Surrogate-model predictions

surrogate HSE06 predicts that a Mn interstitial defect paired with a Co interstitial defect (Mn_i–Co_i) in monoclinic hafnium(IV) oxide (remark: shallow levels aren't counted) has a (+4/+3) CTL above the VBM of 2.2 eV.
ML-HSE06 gives N on Si's site next to interstitial Mn in 4H-SiC [P63mc] (remark: shallow levels aren't counted) a (0/-1) CTL above the VBM of 2.9 eV.